Al3Cr deposited on a-ZrO2; ML-r2SCAN (remark: a learned potential made the glass; this method failed a lab check); effective work function (EWF) 3.63 eV
AlIn3MnSc12W6 (P3m1), (01-14) surface plane; ML-r2SCAN; work function Φ 3.64 eV
InAlSb (In fraction 0.0625)/In0.3125Al0.6875As0.875P0.125, strained to GaSb (001); ML-HSE06 with spin–orbit coupling (remark: this method failed a lab check); barrier height for electrons going from In0.0625Al0.9375Sb to In0.3125Al0.6875As0.875P0.125 -0.55 eV
GaO12SbTi4 (P2_12_12); ML-r2SCANh; estimated band-gap energy 3.72 eV